These calculated values have been blurred a little, so none is exact.

Note on Zn diffusing interstitially in θ-aluminum(III) oxide (neutral charge state): upper bound on the migration barrier (within the (1 0 0) plane) with approximate r²SCAN is about 2.3 eV.
The approximate HSE06 result for the binding energy (positive if they attract) (between neutral defects) of a Cd–S defect pair (CdGa–SN) in wurtzite gallium mononitride (P6<sub>3</sub>mc, no. 186) is 3.6 eV.
Using approximate HSE06, we find that the transition level above valence band (-3/-4) for a Si–Zr defect pair (SiAl–ZrAl) in sapphire (aluminum(III) oxide) (remark: some electrons of Si_Al–Zr_Al(-3) may be the host's own; some electrons of Si_Al–Zr_Al(-4) may be the host's own) is about 7.20 eV.
The table lists the approximate HSE06 binding energy (positive if they attract) (Fermi level at mid-gap) for Li on Al's site next to Ti on Al's site in wurtzite AlN (P63mc) as 1.65 eV.
If approximate r²SCAN is used for the B-decorated Σ11(113) boundary in Co (interstitial position 1), the resulting segregation energy per defect is -1.54 eV.
This section concerns a vacancy–Li defect pair (V<sub>Ge</sub>–Li<sub>i</sub>) in diamond-cubic germanium (remark: the atom fills the vacancy), whose binding energy (positive if they attract) (v_Ge(-2) + Li_i(+1) → v_Ge–Li_i(-1)) in approximate r²SCAN is about 1.36 eV.
According to approximate r²SCAN, the energy relative to the main interface site (in place of As, in the interior of GaAs) for Al<sub>0.25</sub>Ga<sub>0.75</sub>As on (001) GaAs with P substitution for As at the interface (1.56×10¹⁴ per cm²) equals about 0.03 eV.
Estimated electron barrier from the first layer into the second for GaAs/Zn0.8125Mg0.1875S0.4375Se0.5625 on GaAs(110) (remark: this method failed a lab check: barrier for electrons) (approximate HSE06 + SOC): 0.17 eV.
The approximate r²SCAN functional places the free energy of segregation to grain boundaries for W with Zn in solid solution (750 K) at -0.86 eV.
Result for the 2D heterostructure HfNI/HfSSe, approximate r2SCAN+rVV10 with HSE06 band edges level, electron barrier from the lower sheet into the upper: 0.89 eV.
The predicted segregation energy (from the interior of In0.5Ga0.5P) for interfacial Ge occupying Ga or In lattice sites in the In<sub>0.5</sub>Ga<sub>0.5</sub>P/GaAs(001) heterostructure (1.56×10¹⁴ per cm²), using approximate r²SCAN, is -0.14 eV.
